Surrogate-model predictions

Within estimated hybrid DFT (HSE06), diffusion of interstitial silver in HfO2 (space group P2_1/c) (monoclinic, q=0) is found to have a migration barrier of 2.1 eV. The indium-silicon pair (In_Si–Si_C) in 4H-SiC was studied in estimated hybrid DFT (HSE06), where its binding energy (positive if they attract) (In_Si(-1) + Si_C(0) → In_Si–Si_C(-1)) equals -0.36 eV.